## Gd3Si5 on InAs(110)
ML-r2SCAN results
interface energy: -0.14 J/m²